Surrogate-model predictions:

an ML model of the study of a defect (r2SCAN+rVV10, against HSE06's band edges) gives Cr on Sb's site in SbS2 [C2/m] (remark: further charges may be stable) a defect's formation energy in mid-gap, under the growth that favours it of 1.2 eV.
ML-r2SCAN gives AlHf3N5 [Cm] a static dielectric constant of 26.
an ML model of the study of a defect (r2SCAN, against HSE06's band edges) predicts that a Mg-for-Ga substitution (Mg_Ga) in Ga7BN8 [Cm] (remark: further charges may be stable) has a defect's formation energy in mid-gap, under the growth that favours it of 0.5 eV.
ML-HSE06 gives MgCd2Sb6 [I4122] a predicted band gap of 0.6 eV.
an ML model of a learned potential gives amorphous Sb33Zn19S48 a density of 4.2 g/cm³.
an ML model of a learned potential gives a-Ga0.24Ge0.4Sb0.18Te0.18 a density of 5.2 g/cm³.
ML-r2SCAN+U+rVV10 predicts that SrFe2Br8 [C2/m] has a hole mass of 4 m_e.
ML-r2SCAN+rVV10 gives a-Ta0.65Pb0.22Al0.13O2.04 (remark: a learned potential made the glass) a density of 7.4 g/cm³.
ML-PBEsol gives MgSi3(10-17) [R-3m] a work function of 4.2 eV.
ML-PBEsol predicts that YCo3GeB(21-31) [P6/mmm] has a work function of 4.2 eV.
ML-r2SCAN gives a-Al0.45Mg0.4Si0.08Ti0.07O1.375 (remark: a learned potential made the glass) a formation energy of -3.0 eV/atom.
ML-r2SCAN gives ordered HgTe0.2S0.8(001) [I4/mmm] a surface energy of 0.1 J/m².
ML-r2SCAN+rVV10 with HSE06 band edges gives a Ru(10-11) contact to 1L-GaTe (remark: this method failed a lab check) an electron barrier of 0.8 eV.
ML-r2SCAN with HSE06 band edges predicts that a Ni-for-Al substitution (Ni_Al) in Al4SiO8 [C2/m] (at the chemical potential limit most favorable to the defect) (remark: further charges may be stable) has a formation energy with Fermi level in mid gap of 0.1 eV.
ML-r2SCAN+rVV10 gives NaRhBi [Pnma] a plasma frequency of 3.7 eV.
ML-r2SCAN+rVV10 predicts that a Td-WTe2 contact to 1L-PbI2 has a unrelaxed work of separation of 0.2 J/m².